Surrogate-model predictions

{"formula": "P6222 NbSi2(0001)/P3221 SiO2(10-10) stack", "xc": "surrogate r2SCAN+rVV10", "remark": "this method failed a lab check: work of separation", "work of separation [J/m2]": 2.48}
{"formula": "Fm-3m LaBi(100) on P41212 Ti5Si4(001)", "xc": "surrogate r2SCAN+rVV10", "work of separation [J/m2]": 1.84}